* SnGeClF₃ (P2₁3): ML-r2SCAN+rVV10 electron effective mass for density of states calculations 4.0 m_0
* YPdF7 (P21/c): ML-r2SCAN meta-GGA electron effective mass for density of states calculations 11.1 m_0
* Rb3Cd2SbO6 (C2/m): ML-r2SCAN meta-GGA electron effective mass for density of states calculations 0.31 m_0
* Ba3SrSn2O6 (P-3m1): ML-r2SCAN meta-GGA electron effective mass for density of states calculations 1.48 m_0